Output of a DFT surrogate for materials that may not exist (not first-principles results)

We ran ML-r²SCAN with HSE06 band edges on the point defect V_O in WAm₆O₁₂ (R3̄, #148) (remark: further charges may be stable) and found that its ε(+1/0) − Ev is 2.0 eV.
We ran ML-HSE06 on the point defect Cl_O in ordered Ge₀.₂₅Si₀.₇₅O₂ (P3₂21, #154) (remark: further charges may be stable) and found that its ε(+1/0) − Ev is 4.4 eV.
We ran ML-r²SCAN+rVV10 with HSE06 band edges on the point defect Cr_Sn in ordered MgSnAs₁.₅P₀.₅ (C2, #5) (remark: further charges may be stable) and found that its ε(+1/0) − Ev is 0.1 eV.
When the point defect Si_Zn in ZnSiP₂ (I4̄2d, #122) is calculated with ML-DD-RSH-CAM (remark: further charges may be stable), the ε(+1/0) − Ev is 1.8 eV.
When the point defect Oᵢ in Ga₂O₃ (C2/m, #12) is calculated with ML-r2SCAN (remark: further charges may be stable), the ε(+1/0) − Ev is 1.3 eV.
We ran ML-HSE06 on the point defect Srᵢ in SrSiN₂ (Cmce, #64) (remark: further charges may be stable) and found that its ε(+1/0) − Ev is 3.6 eV.
When the point defect V_F in Bi₂DyO₄F (P4/mmm, #123) is calculated with ML-r²SCAN with HSE06 band edges (remark: further charges may be stable; 4f levels left out), the ε(+1/0) − Ev is 2.4 eV.
We ran ML-r²SCAN+rVV10 with HSE06 band edges on Se on Al's site in LiBe2AlP2Se (P63) (remark: further charges may be stable) and found that its ε(+1/0) − Ev is 1.0 eV.
When N vacancy in Be4Si3CN8 (P1) is calculated with ML-HSE06 (remark: further charges may be stable), the ε(+1/0) − Ev is 4.0 eV.
When the point defect V_P in Ga₂Ag₃P₃ (Cmc2₁, #36) is calculated with ML-DD-RSH-CAM (remark: further charges may be stable), the ε(+1/0) − Ev is 0.3 eV.
When the point defect Beᵢ in BeHgTe₂ (Pna2₁, #33) is calculated with ML-r²SCAN with HSE06 band edges (remark: further charges may be stable), the ε(+1/0) − Ev is 1.2 eV.
When N on O's site in BaHf(PO4)2 (C2/m) is calculated with ML-r²SCAN with HSE06 band edges (remark: further charges may be stable), the ε(+1/0) − Ev is 1.3 eV.